Every entry in this file is a machine-learned estimate of what the listed functional would return, not a calculated or measured result. Some random noise has been added.

Result for the Zn-Cr pair (Znᵢ–Crᵢ) in zinc-blende Si₀.₅Ge₀.₅ (chemically ordered alloy), ML-DFT-HSE06 level, Eb for neutral pair from neutral constituents (energy cost of separating the pair): 0.6 eV.
Estimated binding energy (positive if they attract) (between neutral defects) for the Ni–P complex (Ni_{Sr}–P_{O}) in tetragonal SrTiO3 (ML-DFT-HSE06): about 3.90 eV.
For the binding energy Eb (neutral defects, isolated defects minus complex) of the As_Ge–Ru_Ge center in germanium, ML-DFT-HSE06 yields 1.2 eV.
What does ML-DFT-HSE06 give for the association energy (energy released on pairing, with all species neutral) of Ga occupying one Te site as a nearest neighbour of a single Ag adatom in single-layer MoTe₂? 1.7 eV.
The ML-DFT-r2SCAN value of the work of separation (relaxed, with the impurity staying on whichever surface gives the lower energy) for the Ir(111)/Ta₂C(0001) interface with P at 1.7 atoms per nm² (remark: not checked against measurements) is 4.7 J/m2.
